Estimated by a model fitted to DFT

Compound; Symmetry; System; Method; Remark; Result
carborundum (SiC); P63mc, no. 186; diffusion of the Mo(C)-V(C) complex, 4H, +1 charge state; ML-predicted r2SCAN; -; migration barrier 5.34 eV
wurtzite GaN; P63mc; C on N's site next to Na on Ga's site; surrogate HSE06; -; E_bind (energy cost of separating the pair) for (C(N)-Na(Ga))^+ from C(N)^+ + Na(Ga)^0 2.78 eV
B4 zinc monoxide; -; beryllium interstitial neighboring a copper interstitial; ML-HSE06; -; E_bind (energy cost of separating the pair) for neutral pair from neutral constituents -0.28 eV
ceria (cerium(IV) oxide); Fm-3m, no. 225; aluminum incorporated on the cerium sublattice neighboring arsenic incorporated on the oxygen sublattice; ML-HSE06; -; E_bind (energy cost of separating the pair) for neutral pair from neutral constituents 3.03 eV
diamond cubic elemental silicon; Fd-3m, no. 227; substitutional arsenic dopant neighboring an iron interstitial; ML-estimated HSE06; shallow levels aren't counted; E(0/+) - E_VBM 1.05 eV
zinc-blende GaAs; F-43m; Y on Ga's site next to a vacancy of Ga; ML-estimated HSE06; -; E_bind (energy cost of separating the pair) for (Y(Ga)-V(Ga))^0 from Y(Ga)^0 + V(Ga)^0 0.38 eV
hafnium dioxide (HfO2); Pca21, no. 29; interstitial indium (In(i)) diffusion, polar orthorhombic, +3 charge state; surrogate HSE06; -; migration barrier 2.29 eV
beryllium monoxide (BeO); P63mc, no. 186; diffusion of the Ba(Be)-V(Be) complex, wurtzite, -2 charge state; surrogate HSE06; -; migration barrier 2.47 eV
α-Al2O3; R-3c; La on Al's site next to Na on Al's site; surrogate HSE06; -; E_bind (energy cost of separating the pair) for neutral pair from neutral constituents 1.13 eV
indium gallium zinc oxide (InGaZnO4); P2/m, no. 10; oxygen on the indium site neighboring the oxygen vacancy, an ordered alloy; ML-estimated HSE06; shallow levels aren't counted; E(2+/3+) - E_VBM 1.17 eV
cubic gallium(III) antimonide; -; gallium on the antimony site neighboring oxygen incorporated on the antimony sublattice; ML-estimated HSE06; -; E_bind (energy cost of separating the pair) for E_F at the VBM 0.37 eV
quartz (silicon(IV) oxide); P3221, no. 154; copper interstitial neighboring a fluorine interstitial; surrogate HSE06; shallow levels aren't counted; E(2-/0) - E_VBM 6.74 eV
germanium-I; -; substitutional sulfur dopant neighboring a substitutional selenium dopant; ML-estimated HSE06; -; E_bind (energy cost of separating the pair) for (S(Ge)-Se(Ge))^2+ from S(Ge)^0 + Se(Ge)^2+ 1.7 eV
C; Fd-3m; Ga on C's site next to Mg on C's site; ML-estimated HSE06; shallow levels aren't counted; E_CBM - E(+/2+) 5.05 eV
2H-WS2; P63/mmc; Li on W's site next to Nb on W's site; ML-predicted HSE06; shallow levels aren't counted; E(3-/2-) - E_VBM 1.23 eV
bixbyite In2O3; Ia-3; Ca on In's site next to S on O's site; ML-HSE06; shallow levels aren't counted; E(-/+) - E_VBM 2.1 eV
β-Ga2O3; C2/m; Li on Ga's site next to interstitial O; ML-HSE06; -; E_bind (energy cost of separating the pair) for (Li(Ga)-O(i))^+ from Li(Ga)^0 + O(i)^+ 1.89 eV
Si3N4; P63/m; Ti migration by the interstitial mechanism, β-phase, charge +4; ML-r2SCAN; -; migration barrier 0.55 eV
2H-tungsten(IV) selenide; -; cadmium incorporated on the tungsten sublattice neighboring the tungsten vacancy; surrogate HSE06; -; E_bind (energy cost of separating the pair) for (Cd(W)-V(W))^0 from Cd(W)^0 + V(W)^0 1.7 eV
zinc-blende AlAs; F-43m; Ge on Al's site next to interstitial F; ML-HSE06; -; E_bind (energy cost of separating the pair) for (Ge(Al)-F(i))^0 from Ge(Al)^+ + F(i)^- 0.46 eV
m-zirconium oxide; -; scandium incorporated on the zirconium sublattice neighboring selenium incorporated on the oxygen sublattice; ML-predicted HSE06; -; E_bind (energy cost of separating the pair) for E_F at midgap 0.25 eV
cubic Sc2O3; Ia-3; Mg on Sc's site next to interstitial Cr; ML-predicted HSE06; -; E_bind (energy cost of separating the pair) for (Mg(Sc)-Cr(i))^0 from Mg(Sc)^- + Cr(i)^+ 0.68 eV
molybdenite (molybdenum(IV) sulfide); P63/mmc, no. 194; rhenium incorporated on the molybdenum sublattice neighboring tungsten incorporated on the molybdenum sublattice; ML-HSE06; -; E_bind (energy cost of separating the pair) for (Re(Mo)-W(Mo))^+ from Re(Mo)^+ + W(Mo)^0 -0.19 eV
cobalt disilicide (CoSi2); Fm-3m, no. 225; diffusion of the S(Si)-V(Si) complex, fluorite-type; estimated r2SCAN; -; migration barrier 1.64 eV
hexagonal La2O3; P-3m1; Re on La's site next to W on La's site; surrogate HSE06; shallow levels aren't counted; E_CBM - E(+/2+) 1.79 eV
zinc-blende InP; F-43m; Nb on In's site next to Si on In's site; estimated HSE06; -; E_bind (energy cost of separating the pair) for E_F at the CBM 0.06 eV
h-BN; P63/mmc; Si on B's site next to Ta on B's site; ML-HSE06; shallow levels aren't counted; E(2+/3+) - E_VBM 1.24 eV
HfZrO4; Pc; Be on Zr's site next to interstitial H, an ordered alloy; ML-HSE06; shallow levels aren't counted; E(-/+) - E_VBM 1.13 eV
ordered Si0.5Ge0.5; F-43m, no. 216; interstitial sulfur (S(i)) diffusion, ordered zinc-blende, +2 charge state; estimated r2SCAN; -; migration barrier 1.28 eV
ZrSiO4; I41/amd; N on O's site next to Sr on Zr's site; estimated HSE06; -; E_bind (energy cost of separating the pair) for (N(O)-Sr(Zr))^- from N(O)^+ + Sr(Zr)^2- 1.2 eV
hafnium(IV) silicate (HfSiO4); I41/amd, no. 141; interstitial vanadium diffusion, zircon-type, +1 charge state; ML-predicted r2SCAN; -; migration barrier 0.99 eV
disilicon dinitride oxide (Si2N2O); Cmc21, no. 36; oxygen on the nitrogen site neighboring oxygen on the silicon site; estimated HSE06; shallow levels aren't counted; acceptor ionization energy (-/0) 2.92 eV